Surrogate-model predictions

ML-predicted HSE06 gives Ca on the Si site paired with a Cu atom occupying a Si site in alpha-quartz SiO2 [P3221] a binding energy (positive if they attract) (Fermi level at the valence band's top) of 2.02 eV.
ML-HSE06 predicts that F on O's site next to interstitial Fe in baddeleyite-type HfO2 has a defect-pair binding energy for F_O(+1) + Fe_i(+3) → F_O–Fe_i(+4) of -0.66 eV.
ML-HSE06 predicts that F on the O site paired with Zr replacing an Al atom in theta-Al2O3 [C2/m] has a reaction energy gain for F_O(+1) + Zr_Al(0) → F_O–Zr_Al(+1) of 0.27 eV.
ML-predicted HSE06 gives the C_As substitutional defect as a nearest neighbour of interstitial Ni in ZB GaAs a Fermi-level-dependent binding energy at mid-gap of 0.24 eV.
surrogate HSE06 gives Be on the C site paired with an O atom occupying a C site in 3C-SiC an energy released by the reaction Be_C(-2) + O_C(+2) → Be_C–O_C(0) of 2.28 eV.
ML-estimated HSE06 gives the Ca_Ga-V_Ga pair in β-Ga2O3 [C2/m] a binding energy (positive if they attract) (Fermi level at the conduction band's bottom) of -0.66 eV.
estimated HSE06 gives the nearest-neighbour configuration of a single Cr interstitial and the Cu interstitial in monoclinic ZrO2 [P21/c] a reaction energy gain for Cr_i(+3) + Cu_i(+3) → Cr_i–Cu_i(+6) of -1.11 eV.
ML-predicted HSE06 gives the In_Zr-Na_Zr pair in Hf0.5Zr0.5O2 in hafnia's polar orthorhombic form, with Hf and Zr in alternate (001) planes a fixed-charge binding energy (q = -2) of 0.22 eV.
ML-predicted HSE06 predicts that a single Al atom replacing Ga adjacent to one Re atom in place of a host Ga atom in wurtzite GaN [P63mc] has a binding energy (positive if they attract) (Fermi level at mid-gap) of -0.02 eV.
surrogate HSE06 gives a single Sb atom replacing Si immediately neighbouring the Se-on-Si substitution in diamond cubic Si [Fd-3m] a Fermi-level-dependent binding energy at the valence band's top of -0.77 eV.
ML-estimated HSE06 predicts that a complex of an In atom occupying an Al site and Ti replacing an Al atom in w-AlN has a charge-conserving binding energy for In_Al(0) + Ti_Al(0) → In_Al–Ti_Al(0) of 0.03 eV.